Estimated by a model fitted to DFT

Cmcm Ta3N5(001)/F-43m CuCl(110) stack | surrogate r²SCAN+rVV10 | work of separation W_sep: 1.3 J/m^2
P63/mmc Ti3AlC2(0001) on Pm-3m ScPd3(110) | surrogate r²SCAN+rVV10 | work of separation W_sep: 4.4 J/m^2
P63/mmc NbSe2(0001)/I-42d AgInTe2(110) stack | surrogate r²SCAN+rVV10 (remark: this method failed a lab check: work of separation) | work of separation W_sep: 0.3 J/m^2
interface between Mg(0001) and scheelite-structured LiYF4(101) | surrogate r²SCAN+rVV10 (remark: this method failed a lab check: a work of adhesion's change between two substrates) | work of separation W_sep: 0.4 J/m^2
P-3m1 MgI2(0001)/P-421m BaSe3(101) stack | surrogate r²SCAN+rVV10 | work of separation W_sep: 0.2 J/m^2
interface between Ta(110) and SnO2-terminated cubic perovskite-structured BaSnO3(001) | surrogate r²SCAN+rVV10 (remark: this method failed a lab check: a work of adhesion's change between two substrates) | work of separation W_sep: 3.4 J/m^2
I41/amd WB(001) on Fm-3m Cs2PtCl6(100) | surrogate r²SCAN+rVV10 (remark: this method failed a lab check: work of separation) | work of separation W_sep: 0.2 J/m^2
F-43m BAs(111)A/Fm-3m CdF2(111) stack | surrogate r²SCAN+rVV10 | work of separation W_sep: 1.9 J/m^2
R3m GeTe(11-20)/Fm-3m SnF3(110) stack | surrogate r²SCAN+rVV10 | work of separation W_sep: 0.4 J/m^2
P42/mnm RuO2(110) on Im-3m V(110) | surrogate r²SCAN+rVV10 | work of separation W_sep: 5.6 J/m^2
I4/mmm In(101)/P-6m2 LiPd(10-10) stack | surrogate r²SCAN+rVV10 | work of separation W_sep: 2.6 J/m^2
I4/mmm In(101)/P-3m1 NiTe2(0001) stack | surrogate r²SCAN+rVV10 | work of separation W_sep: 0.7 J/m^2
Im-3m Mo(100)/Pm-3m YZn(111) stack | surrogate r²SCAN+rVV10 | work of separation W_sep: 3.5 J/m^2
Pm-3m NiAl(110)/Fd-3m Si(100) stack | surrogate r²SCAN+rVV10 (remark: this method failed a lab check: work of separation) | work of separation W_sep: 2.6 J/m^2
Fd-3m LaMg2(111)/R3m GeTe(11-20) stack | surrogate r²SCAN+rVV10 (remark: this method failed a lab check: work of separation) | work of separation W_sep: 2 J/m^2
P42/mnm TaO2(110)/P63/mmc Er(10-10) stack | surrogate r²SCAN+rVV10 | work of separation W_sep: 3.5 J/m^2
R-3m Bi2GeTe4(0001)/Pnma ThSe2(001) stack | surrogate r²SCAN+rVV10 | work of separation W_sep: 0.5 J/m^2
I4/mcm Nb5Si3(100)/P63/mmc Ru(10-11) stack | surrogate r²SCAN+rVV10 | work of separation W_sep: 5.3 J/m^2
P4/mmm FePt(101)/P63/mmc Mg(10-11) stack | surrogate r²SCAN+rVV10 | work of separation W_sep: 2.8 J/m^2
R32 Ni3S2(01-12) on Pnnm InS(100) | surrogate r²SCAN+rVV10 (remark: this method failed a lab check: work of separation) | work of separation W_sep: 0.9 J/m^2
Pm-3m VRh3(111) on Im-3m Nb(110) | surrogate r²SCAN+rVV10 | work of separation W_sep: 5.1 J/m^2
I4/mcm CsN3(112)/Fm-3m LaP(100) stack | surrogate r²SCAN+rVV10 | work of separation W_sep: 0.6 J/m^2
F-43m GaP(110)/I-42d AgAlS2(110) stack | surrogate r²SCAN+rVV10 | work of separation W_sep: 0.7 J/m^2
Cmcm NiB(110)/Fd-3m TiW(100) [bcc (100)] stack | surrogate r²SCAN+rVV10 | work of separation W_sep: 4.8 J/m^2